Estimated by a model fitted to DFT

surrogate hybrid DFT (HSE06) gives a pair made of a manganese interstitial defect and a calcium-on-lanthanum substitution in A-type lanthanum sesquioxide a complex binding energy ((Ca<sub>La</sub>-Mn<sub>i</sub>)<sup>2+</sup> formed from Ca<sub>La</sub><sup>-</sup> + Mn<sub>i</sub><sup>3+</sup>, positive = bound) of 0.98 eV. ML-predicted hybrid DFT (HSE06) gives interstitial Mg next to interstitial vanadium (V, which isn't a vacancy) in MgO (Fm-3m) a complex binding energy ((Mg<sub>i</sub>-vanadium<sub>i</sub>)<sup>4+</sup> formed from Mg<sub>i</sub><sup>2+</sup> + vanadium<sub>i</sub><sup>2+</sup>, positive = bound) of -1.27 eV. ML-predicted hybrid DFT (HSE06) gives a pair made of a fluorine interstitial defect and a beryllium-on-hafnium substitution in o-hafnium(IV) oxide (Pca2<sub>1</sub>) a complex binding energy (neutral defects, positive = bound) of 1.84 eV. ML-hybrid DFT (HSE06) gives a pair made of a tungsten-on-aluminum substitution and a manganese-on-aluminum substitution in 2H-aluminium nitride a complex binding energy ((Mn<sub>Al</sub>-W<sub>Al</sub>)<sup>2+</sup> formed from Mn<sub>Al</sub><sup>0</sup> + W<sub>Al</sub><sup>2+</sup>, positive = bound) of 0.93 eV.